Estimates for ideal, clean interfaces

When orthorhombic CaTi2O4(001) on a CsCl-type YbIn(110) substrate is calculated with ML-r²SCAN+rVV10, the ideal work of separation is 1.6 J m-2.
We ran ML-r²SCAN+rVV10 on a Pd(111) coating on Ti5Si3(10−10) (remark: this method has passed no lab check, and failed one on pairs that react) and found that its ideal work of separation is 4.8 J m-2.
When a Mg(0001) coating on W2C(101) is calculated with ML-r²SCAN+rVV10 (remark: this method has passed no lab check, and failed one on pairs that react), the ideal work of separation is 2.7 J m-2.
When cubic Mo3Ga(100) on a cubic ScAl3(111) substrate is calculated with ML-r²SCAN+rVV10, the ideal work of separation is 3.4 J m-2.
We ran ML-r²SCAN+rVV10 on hexagonal Hf5Ge3(10-11) on a hexagonal Zr5Si3(10-11) substrate and found that its ideal work of separation is 3.6 J m-2.
We ran ML-r²SCAN+rVV10 on I4/mcm W5Si3(100) on I4/mcm Mo5Si3(100) and found that its ideal work of separation is 5.8 J m-2.
When Pm-3m MgAu(100) on Pna21 MgSiN2(010) is calculated with ML-r²SCAN+rVV10 (remark: this method failed a lab check: work of separation), the ideal work of separation is 1.6 J m-2.
We ran ML-r²SCAN+rVV10 on Fm-3m Co2MnSi(211) on P-6m2 WC(11-20) and found that its ideal work of separation is 4.1 J m-2.
When orthorhombic Sr2Sn(001) on a rhombohedral KErS2(10-14) substrate is calculated with ML-r²SCAN+rVV10, the ideal work of separation is 0.7 J m-2.
We ran ML-r²SCAN+rVV10 on Pm-3n Mo3Ga(111) on Fm-3m ZrO2(111) (remark: this method failed a lab check: work of separation) and found that its ideal work of separation is 2 J m-2.
When a Re(0001) coating on MgB-terminated MgB2(10−14) is calculated with ML-r²SCAN+rVV10 (remark: this method has passed no lab check, and failed one on pairs that react), the ideal work of separation is 3.3 J m-2.
When hexagonal LaGa2(0001) on a tetragonal NbP(103) substrate is calculated with ML-r²SCAN+rVV10, the ideal work of separation is 2.6 J m-2.
We ran ML-r²SCAN+rVV10 on C15 ZrW2(100) on an orthorhombic In4Se3(010) substrate (remark: this method failed a lab check: work of separation) and found that its ideal work of separation is 2 J m-2.
When tetragonal Nb4O5(100) on a rhombohedral BiFeO3(11-20) substrate is calculated with ML-r²SCAN+rVV10 (remark: this method failed a lab check: work of separation), the ideal work of separation is 2.8 J m-2.
We ran ML-r²SCAN+rVV10 on P63/mmc Tm(0001) on Cmcm CaTi2O4(010) and found that its ideal work of separation is 3.2 J m-2.
We ran ML-r²SCAN+rVV10 on hexagonal TiSe(10-10) on a hexagonal V2AlC(0001) substrate and found that its ideal work of separation is 3 J m-2.
When pyrite-type PdSb2(110) on a trigonal Co2AlSi2(11-20) substrate is calculated with ML-r²SCAN+rVV10, the ideal work of separation is 2.4 J m-2.
When rhombohedral PdCoO2(0001) on a cubic V3Sn(100) substrate is calculated with ML-r²SCAN+rVV10, the ideal work of separation is 5 J m-2.
We ran ML-r²SCAN+rVV10 on tetragonal Pd4Se(100) on a trigonal Ti6O(0001) substrate and found that its ideal work of separation is 5.3 J m-2.
When monoclinic Pt6Si5(001) on an α-ThSiO4(100) substrate is calculated with ML-r²SCAN+rVV10 (remark: this method failed a lab check: work of separation), the ideal work of separation is 1.5 J m-2.
When cubic TmAu(100) on a tetragonal Ba2ZnN2(101) substrate is calculated with ML-r²SCAN+rVV10 (remark: this method failed a lab check: work of separation), the ideal work of separation is 1.3 J m-2.
We ran ML-r²SCAN+rVV10 on tetragonal Zr3Te(100) on a cubic AlP(100) substrate (remark: this method failed a lab check: work of separation) and found that its ideal work of separation is 2.7 J m-2.
When orthorhombic LaRh(010) on a cubic Nb3Ge(100) substrate is calculated with ML-r²SCAN+rVV10, the ideal work of separation is 2.5 J m-2.
When R-3m KLaO2(0001) on I-42d CuGaS2(110) is calculated with ML-r²SCAN+rVV10, the ideal work of separation is 0.3 J m-2.
When a CuAu(101) coating on anatase-type TiO2(101) is calculated with ML-r²SCAN+rVV10 (remark: this method failed a lab check: a work of adhesion's change between two substrates), the ideal work of separation is 0.6 J m-2.
When fluorite-type NiSi2(110) on a tetragonal BaHfN2(001) substrate is calculated with ML-r²SCAN+rVV10 (remark: this method failed a lab check: work of separation), the ideal work of separation is 0.9 J m-2.
When Pm-3m FeNi3(100) on Cmcm ZrSi2(001) is calculated with ML-r²SCAN+rVV10, the ideal work of separation is 4 J m-2.
When tetragonal HfH2(101) on a fcc Pt(100) substrate is calculated with ML-r²SCAN+rVV10, the ideal work of separation is 4.9 J m-2.
We ran ML-r²SCAN+rVV10 on a Mg(0001) coating on Sb2O3(100) (remark: this method failed a lab check: a work of adhesion's change between two substrates) and found that its ideal work of separation is 0.3 J m-2.
When trigonal BaMg2P2(0001) on a cubic Ge(111) substrate is calculated with ML-r²SCAN+rVV10, the ideal work of separation is 1.1 J m-2.
When hexagonal Re(0001) on a Mn5Si3-type Y5Si3(0001) substrate is calculated with ML-r²SCAN+rVV10, the ideal work of separation is 3.6 J m-2.
When tetragonal W5Si3(110) on a trigonal Hf2N2S(0001) substrate is calculated with ML-r²SCAN+rVV10 (remark: this method failed a lab check: work of separation), the ideal work of separation is 2.3 J m-2.